Estimated by a model fitted to DFT

ML-HSE06 predicts that the P_Si-Co_i pair in SiGe, ordered as zinc blende (the real alloy is random) has a binding energy for E_F pinned at the valence band's top of -0.38 eV.

estimated HSE06 gives Nb on Ce's site next to interstitial F in fluorite CeO2 an energy released by the reaction Nb_Ce(+1) + F_i(-1) → Nb_Ce–F_i(0) of 0.6 eV.

surrogate HSE06 predicts that the Na_Ti-Nb_Ti complex in rutile TiO2 has a complex binding energy with E_F at mid-gap of 0.17 eV.

estimated HSE06 gives the Hf_Sn substitutional defect adjacent to a single Ta atom replacing Sn in rutile SnO2 (space group P42/mnm) an equilibrium binding energy at mid-gap of 0.16 eV.

ML-HSE06 predicts that the As_Hf-Sr_Hf pair in monoclinic HfO2 has a pair binding energy (As_Hf(+1) + Sr_Hf(+1) → As_Hf–Sr_Hf(+2)) of 0.71 eV.

estimated HSE06 gives an extra, interstitial K atom beside a Fe interstitial in diamond cubic Si a pair binding energy at total charge +1 of 0.19 eV.

estimated HSE06 gives the 1NN complex of an empty Si lattice site with one Sr atom in place of a host Si atom in β-Si3N4 a binding energy of the pair in charge state -5 of -0.77 eV.

ML-HSE06 predicts that B on Zr's site next to interstitial Be in monoclinic ZrO2 has a complex binding energy, B_Zr(-2) + Be_i(0) → B_Zr–Be_i(-2) of 2.09 eV.

surrogate HSE06 predicts that a C_i interstitial next to interstitial O in diamond has an equilibrium binding energy at mid-gap of 3.45 eV.

ML-HSE06 gives a gold atom occupying a silicon site next to an extra, interstitial hydrogen atom in 4H-SiC a binding energy at E_F = mid-gap of 2.11 eV.

surrogate HSE06 predicts that Sn on the Mg sublattice with a single O vacancy as its nearest neighbour in rock-salt MgO has a binding energy associated with Sn_Mg(-1) + v_O(0) + e⁻ → Sn_Mg–v_O(-2) of 2.04 eV.

estimated HSE06 predicts that the Ca_Al-C_i complex in sapphire (Al2O3) has a binding energy for Ca_Al(-1) + C_i(-1) → Ca_Al–C_i(-2) of 0.11 eV.

surrogate HSE06 predicts that an O interstitial beside an Al atom occupying a Si site in quartz (SiO2) (space group P3221) has a defect-pair binding energy for Al_Si(-1) + O_i(0) → Al_Si–O_i(-1) of 0.21 eV.

ML-HSE06 predicts that Lu occupying one Hf site paired with the Cu interstitial at nearest-neighbour distance in HfZrO4 (space group Pc) (an ordered alloy) has a defect-pair binding energy for Lu_Hf(0) + Cu_i(+2) → Lu_Hf–Cu_i(+2) of 0.54 eV.

estimated HSE06 gives the As_S-Ta_W complex in bulk 2H-WS2 an energy gain upon As_S(-1) + Ta_W(-1) → As_S–Ta_W(-2) of -0.79 eV.

estimated HSE06 predicts that interstitial K next to a Na atom at an interstitial site in wurtzite ZnO has a charge-conserving binding energy for K_i(+1) + Na_i(+1) → K_i–Na_i(+2) of -0.36 eV.

ML-predicted HSE06 gives the Be-on-Hf substitution as a nearest neighbour of the Si monovacancy in hafnon (HfSiO4) a binding energy of the neutral pair of 1.87 eV.

ML-estimated HSE06 gives the Na_B-Na_B complex in BN (space group F-43m) a binding energy (positive if they attract) (between neutral defects) of 2.79 eV.

estimated HSE06 gives a single Sn atom replacing Ga adjacent to the Al_In substitutional defect in InGaZnO4 (space group P2/m) (an ordered alloy) a binding energy (attraction positive) for Al_In(0) + Sn_Ga(+1) → Al_In–Sn_Ga(+1) of 0.05 eV.

surrogate HSE06 predicts that a nearest-neighbor pair of a N interstitial and a P_S substitution in bulk 2H-MoS2 has a binding energy with the Fermi level at the conduction band's bottom of -0.02 eV.

estimated HSE06 predicts that an In_Ga substitution beside Fe at a Ga site in zinc-blende GaAs has a binding energy (positive if they attract) (Fe_Ga(0) + In_Ga(0) → Fe_Ga–In_Ga(0)) of 0.04 eV.

surrogate HSE06 predicts that P at a site normally held by O next to Ti substituting for In in bixbyite In2O3 has an association energy for P_O(-1) + Ti_In(+1) → P_O–Ti_In(0) of 0.65 eV.

ML-estimated HSE06 predicts that a complex of Fe at an Al site and Mn in place of one Al atom in wurtzite AlN has a binding energy (positive if they attract) (Fe_Al(0) + Mn_Al(+1) → Fe_Al–Mn_Al(+1)) of 0.22 eV.

ML-estimated HSE06 gives Re at a site normally held by Ga immediately neighbouring W at a site normally held by Ga in β-Ga2O3 an association energy for Re_Ga(+2) + W_Ga(+1) → Re_Ga–W_Ga(+3) of -0.65 eV.

ML-estimated HSE06 predicts that a vacant zinc site beside strontium replacing a zinc atom in zinc-blende ZnSe has a binding energy (positive if they attract) (Sr_Zn(0) + v_Zn(-2) → Sr_Zn–v_Zn(-2)) of 0.38 eV.

estimated HSE06 predicts that a complex of Ti substituting for Y and a Zn_Y substitution in cubic Y2O3 (space group Ia-3) has a binding energy of the complex formed via Ti_Y(+1) + Zn_Y(0) → Ti_Y–Zn_Y(+1) of 0.54 eV.

ML-HSE06 predicts that Be on Si's site next to In on Si's site in ZrSiO4 (space group I41/amd) has a fixed-charge binding energy for Be_Si(0) + In_Si(0) → Be_Si–In_Si(0) of 1.18 eV.